Machine-learning estimates (not simulated directly).

When CaSc₂O₄(101) (Pnma, no. 62) is calculated with an ML model of the study of adsorption in HSE06+D4 (starting from r2SCAN's structures), the adsorption energy of F by HSE06+D4 is -0.28 eV.

We ran ML-r2SCAN with HSE06's shift on amorphous Mg₀.₇₃Zr₀.₂₇O₁.₂₇ (remark: a learned potential made the glass; this method failed a lab check) and found that its predicted Tauc gap is 5.16 eV.